Neural-network predictions for known or invented materials

Formula	Space group	Theory	Result
nickel bromide	Pnma, no. 62	ML-r2SCAN+rVV10	vibrational Helmholtz energy A_vib at 1000 K -442 meV/atom
H21C26SN5O5	P4_122, no. 91	ML-r²SCAN	estimated slope of E_g versus the natural logarithm of volume 0.55 eV
Fe3MnTi4	P4/mmm, no. 123	ML-r²SCAN	minimum unscreened plasma frequency 3.29 eV
TaLaSrO5	C2/c, no. 15	ML-r²SCAN	estimated slope of E_g versus the natural logarithm of volume -0.69 eV
SiSb4Te4	P-3m1, no. 164	ML-r2SCAN+rVV10	α_s (opaque sample) 30.7 %
Ru2SmGe2	I4/mmm, no. 139	ML-r²SCAN	spectral extent of optical hyperbolicity 0.000 eV
W3NpK2O12	P-1, no. 2	ML-r²SCAN	E(VB) − E(VB−1) in the spin channel of the valence-band maximum 0.023 eV
OsRhRuNb	P4, no. 75	ML-r²SCAN	average interband contribution to Im(ε) in the 800–2500 nm range 46.1